SrPt<sub>2</sub>SnAs [P4/nmm, #129]
functional: ML-DFT (r2SCAN)
free-carrier plasma frequency: 4.6 eV

SiAsPO<sub>7</sub> [P-1, #2], neutral vacant O site (VO), O-rich limit
functional: ML-DFT (r2SCAN)
defect formation enthalpy ΔH<sub>f</sub>: 2.4 eV

interface between Al(001) and tetragonal zirconia-type ZrO<sub>2</sub>(001)
functional: ML-r²SCAN+rVV10 with HSE06 band edges
Schottky barrier to the conduction band: 0.9 eV

germanium-silicon-arsenic-tellurium glass (54 at.% Ge, 4 at.% Si, 8 at.% As and 34 at.% Te)
functional: an ML model of a learned potential
dens.: 5.1 g/cm^3

Al<sub>0.375</sub>Ga<sub>0.625</sub>As/In<sub>0.4375</sub>Al<sub>0.5625</sub>As<sub>0.5</sub>P<sub>0.5</sub> heterojunction, (110) orientation, at the in-plane lattice constant of InP
functional: ML-HSE06+SOC
remark: this method failed a lab check
valence band offset E<sub>v</sub>(first layer) − E<sub>v</sub>(second layer): 0.4 eV

Mo<sub>5</sub>Ge<sub>3</sub> [P6<sub>3</sub>/mcm, #193], (10-12) facet
functional: ML-DFT (PBEsol)
vacuum work function: 4.5 eV

Si<sub>29.2</sub>Y<sub>4.2</sub>Sc<sub>4.5</sub>O<sub>43.5</sub>N<sub>18.6</sub> glass
functional: ML-hybrid DFT (HSE06)
remark: a learned potential made the glass
estimated band gap including tail states: 4.5 eV

Bi [R-3m, #166], S at infinite dilution
functional: ML-r²SCAN+rVV10
heat of solution ΔH<sub>sol</sub> from the pure element: 0.3 eV

monoclinic CuAl(11-2) on top of α2-Ti<sub>3</sub>Al(0001)
functional: ML-r²SCAN+rVV10
remark: this method failed a lab check
interface separation energy: 3.6 J/m2

orthorhombic Bi<sub>2</sub>TeO<sub>6</sub>(010)/orthorhombic Bi<sub>2</sub>TeO<sub>6</sub>(010) junction, coincidence cell 2
functional: ML-r²SCAN+rVV10 with HSE06 band edges
valence band offset E<sub>v</sub>(film) − E<sub>v</sub>(substrate): 0.0 eV

LuNi2AlZn2 [Cmmm]
functional: ML-DFT (PBEsol)
bulk resistivity at room temperature: 12 μΩ·cm

(P,Ra)O<sub>x</sub>-inserted amorphous SiO<sub>2</sub>/HfO<sub>2</sub> (inserted cations: 75% P, 25% Ra)
functional: ML-DFT (r2SCAN)
remark: a learned potential made the glass; this method failed a lab check; the HfO2 is largely crystalline
shift in threshold voltage: -0.76 V

C<sub>10</sub>H<sub>12</sub>O<sub>8</sub> [P-1, #2]
functional: ML-r²SCAN+rVV10
m<sub>h</sub>*: 7 m₀

(Hf<sub>0.89</sub>Ti<sub>0.07</sub>Zr<sub>0.04</sub>)O<sub>2</sub> glass
functional: ML-r²SCAN+rVV10
remark: a learned potential made the glass
energy of formation ΔE<sub>f</sub>: -3.7 eV atom⁻¹

In<sub>2</sub>Fe<sub>3</sub>Ni<sub>4</sub>Ir<sub>2</sub>Pt [P-3m1, #164]
functional: ML-DFT (r2SCAN)
bulk modulus K: 194 GPa

Ta-W-O glass (cation ratio Ta:W = 66:34)
functional: ML-r²SCAN with HSE06's shift
remark: a learned potential made the glass; this method failed a lab check
estimated Tauc gap energy E<sub>T</sub>: 4.2 eV